Predictions of a model fitted to DFT (not simulated directly):

CoIn2/AlGaN2(0001) stack by ML-r²SCAN with HSE06 band edges (remark: this method failed a lab check) => electron barrier 1.29 eV